compound & symmetry & case & functional & formation energy E$_{f}$ [eV] \\
\hline
C15 ZrNi$_{2}$ & - & neutral Ni-site vacancy (VNi), Ni-rich & ML-r2SCAN & 2.27 \\
BaAu2O4 & Cmmm & neutral Au vacancy, Au-rich & ML-r2SCAN & 3.19 \\
CrHf$_{15}$N$_{8}$ & Imm2 & neutral N-site vacancy (VN), N-rich & ML-r2SCAN & 3.56 \\
CaMgSi$_{2}$O$_{6}$ & C2/c & neutral Si-site vacancy (VSi), Si-rich & ML-r2SCAN & 12.38 \\